Estimates, from a fitted model

# ML-estimated C_11 [GPa]; ML-estimated shear modulus G [GPa]
BrHO3: 39.9 11
La3Al4As7: 123 39
LiRhSe2: 135 33
Sr3ZrSe5: 74 25
CsMgF3 (cesium magnesium fluoride): 84 27
Cr0.94Fe0.06: 346 120
Cu3Mn4Nb3: 228 77
Co0.96Ti0.04: 248 76
cubic Fe0.13Cu0.87 (Fm-3m, no. 225): 164 51
I6NaNdRb2: 23.6 5.9
Sm0.89Ce0.11O: 238 68
B8Cr3: 580 200
AlAs2In: 101 35
Al2Fe2La: 139 44
Al0.8Co6.32W0.8272Nb0.0528: 276 100
Bi2O7Sc2Sr: 171 52